Compound  Space group  Functional  Remark  Top optical phonon [cm-1]
Li2ZnS2  #156  ML-HSEsol  without LO-TO splitting  459
BaCr2S4  #11  ML-r2SCAN  without LO-TO splitting  370